Approximate values from a learned model for real and hypothetical materials (not calculations)

hexagonal AlB2(0001)/α-CdP2(100) stack by ML-r2SCAN+rVV10 => closest atomic contact across the interface 2.22 Å